Machine-learning estimates, not calculations

{"compound": "wurtzite ZnO", "system": "Be on Zn's site next to P on Zn's site", "method": "ML-estimated HSE06", "binding energy (positive if they attract) (Be_Zn(0) + P_Zn(+1) → Be_Zn–P_Zn(+1)) [eV]": 0.26}
{"compound": "silicon", "system": "complex of a Cr interstitial and a Li interstitial", "method": "ML-predicted HSE06", "remark": "shallow levels aren't counted", "ε(+2/+1) above the valence band maximum [eV]": 0.63}
{"compound": "β-Ga2O3", "system": "Mn on Ga moving with a neighbouring V_Ga carrying total charge -2", "method": "ML-HSE06", "migration barrier [eV]": 2.43}
{"compound": "quartz (SiO2)", "space_group": "P3221", "system": "substitutional Na on the Si site and S occupying one O site on neighbouring sites", "method": "estimated HSE06", "remark": "shallow levels aren't counted", "+1/-1 charge-state transition energy above the VBM [eV]": 2.74}